Formula; Symmetry; System; Functional; Adsorption energy of CO by HSE06+D4 [eV]
Pt6BeSb2; P-62m; (10-10) surface; an ML model of the study of adsorption in HSE06+D4 (starting from r²SCAN+rVV10's structures); -1.78